Properties predicted by machine learning for known or invented materials (not calculations)

compound; symmetry; method; resistivity ρ at 300 K [μΩ-cm]
Sc3Pt4Zn4; Amm2; ML-r²SCAN; 35
ZrCo4Zn; F-43m; ML-r²SCAN; 46